Crystal	Symmetry	Method	Remark	Predicted minimum vertical gap between the valence and conduction bands [eV]
SrBi3S4I3	I4mm	ML-HSE06	-	1.6
KTlEr4Ta2W4O24	C2	ML-PBE0	4f levels left out	5.0
K3TaAg4I2F10	P-1	ML-HSE06	-	3.4
potassium thallium fluoride KTl3F6	P21/c	ML-r²SCAN	-	3.6